* amorphous Al10As3S87: ML-HSE06 (remark: a learned potential made the glass) estimated band gap (tail states excluded) 2.86 eV